Machine-learning estimates, not calculations

When the first-neighbour pair formed by Cd at a site normally held by Hf and H at an interstitial site in HfO2 (space group Pca21) is calculated with ML-HSE06, the energy released by the reaction Cd_Hf(-1) + H_i(+1) → Cd_Hf–H_i(0) is 0.59 eV.
When the Mo_Al-Co_i pair in theta-Al2O3 (space group C2/m) is calculated with ML-estimated HSE06, the binding energy (positive if they attract) (Mo_Al(-1) + Co_i(0) → Mo_Al–Co_i(-1)) is 1.43 eV.